Surrogate-model predictions

Within surrogate r²SCAN+rVV10, the cubic ZrIr₃(111)/hexagonal K₃Bi(0001) interface (remark: this method failed a lab check: work of separation) is found to have a work of separation per unit area of 1.3 J/m2.
Within surrogate r²SCAN+rVV10, I4/mcm Mo2B(211) on P63/mmc NbSe2(0001) is found to have a work of separation per unit area of 2 J/m2.
Within surrogate r²SCAN+rVV10, the tetragonal YSi₂(001)/cubic Co₂MnGe(100) interface is found to have a work of separation per unit area of 4.9 J/m2.
Within surrogate r²SCAN+rVV10, P6/mmm ScB2(11-20) on P4/mmm K2PtCl4(201) (remark: this method failed a lab check: work of separation) is found to have a work of separation per unit area of 0.7 J/m2.
the cubic LaSb(100)/hexagonal Re(0001) interface was studied in surrogate r²SCAN+rVV10, where its work of separation per unit area equals 2.4 J/m2.
the hexagonal CoSn(0001)/cubic InSb(110) interface was studied in surrogate r²SCAN+rVV10 (remark: this method failed a lab check: work of separation), where its work of separation per unit area equals 2.1 J/m2.
Within surrogate r²SCAN+rVV10, the orthorhombic PtGe(001)/cubic RuAl(110) interface is found to have a work of separation per unit area of 3.1 J/m2.
Within surrogate r²SCAN+rVV10, the cubic BN(110)/tetragonal Cu₂CdGeTe₄(110) interface is found to have a work of separation per unit area of 0.4 J/m2.